Properties predicted by machine learning for known or invented materials

amorphous Hf–Zr–Ti–O (22.3 at.% Hf, 8.3 at.% Zr, 2.7 at.% Ti and 66.7 at.% O) | ML-r²SCAN (remark: a learned potential made the glass) | low-frequency dielectric constant 20.9
monoclinic Hg$_2$UO$_4$ (No. 4) | ML-r²SCAN | CBM effective mass 5.8 m₀
amorphous SiO$_2$/HfO$_2$ interface modified by an oxide layer of 50 at.% B and 50 at.% Ra on a cation basis | ML-r²SCAN (remark: a learned potential made the glass; this method failed a lab check; the HfO2 is largely crystalline) | ΔV$_{th}$ -0.931 V
FeVO$_4$-II(112) | ML-r2SCAN+rVV10 | specific surface energy 0.79 J m-2
amorphous GeSbSeS (atomic ratio Ge:Sb:Se:S = 14:9:4:73) | an ML model of a learned potential | mass density (ρ) 2.76 g/cm^3
tetragonal Na$_6$Sc$_2$Al$_8$C$_9$(100) (No. 111) | ML-r²SCAN | ionisation energy 2.64 eV
Sn3Te (Pm-3n), (110) surface | ML-RPBE | E$_{ads}$(N) from RPBE 1.29 eV
tetragonal GeCdIn$_2$ (No. 123) | ML-r2SCAN+rVV10 | estimated energy band gap 0.00 eV
AgInSbS4 (Imma) | ML-r2SCAN+rVV10 | bulk modulus B 69 GPa
orthorhombic Cu$_5$As (No. 65) | ML-r²SCAN | resistivity ρ at 300 K 8.2 μΩ-cm
P3121 Se(10-10) on Pnma Sb2S3(100) | ML-r2SCAN+rVV10 (remark: this method failed a lab check) | work of separation W$_{sep}$ 0.23 J m-2
InSe monolayer contacted by Ti(0001) | ML-r2SCAN+rVV10 | work of adhesion W$_{adh}$ for rigid separation 5.13 J m-2
trigonal NiAg$_2$ (No. 164) | ML-r²SCAN | bulk modulus B 124 GPa
hexagonal Nb$_3$Te$_4$ (No. 176) | ML-r²SCAN | resistivity ρ at 300 K 329 μΩ-cm
Ru$_3$Ir electrode on SiO$_2$ | ML-r²SCAN (remark: a learned potential made the glass) | work of adhesion W$_{ad}$ for rigid separation 0.85 J m-2
monoclinic Sm$_4$V$_3$Rh$_2$ (No. 10), interchange of one V atom and one Sm atom, charge: 0 | ML-r²SCAN | close anti-site pair energy 1.80 eV